ML estimates

Calculations on a β-Al$_{0.75}$In$_{0.5}$Ga$_{0.75}$O$_3$/β-Al$_{1.25}$In$_{0.25}$Ga$_{0.5}$O$_3$ heterostructure, ($\bar{2}$01) orientation, at the in-plane lattice constant of β-Al$_{1.25}$In$_{0.25}$Ga$_{0.5}$O$_3$ with an ML model of a dielectric-dependent hybrid with spin–orbit coupling (remark: this method failed a lab check) yield a CBO (β-Al$_{1.25}$In$_{0.25}$Ga$_{0.5}$O$_3$ relative to β-Al$_{0.75}$In$_{0.5}$Ga$_{0.75}$O$_3$) of 0.6 eV. With ML-r2SCAN, we obtain for the (110) surface of PrThPd$_6$ (space group P4/mmm) a surface energy σ of 1.5 J m-2.